monolayer HfS2 on WSi2(110) by ML-r2SCAN+rVV10 with HSE06 band edges (remark: this method failed a lab check) => φ_Bn 0.3 eV
monoclinic Ba3CeTh2P6 [C2/m, #12] by ML-r2SCAN and r2SCAN+rVV10 => electronic contribution to the dielectric constant 13
V(110) on NaF(110) (rock salt structure) by ML-r2SCAN+rVV10 (remark: this method failed a lab check) => interfacial cleavage energy 1.0 J/m^2
HLiPuO3 [P21/m] by ML-r2SCAN => hole effective mass 6 m_0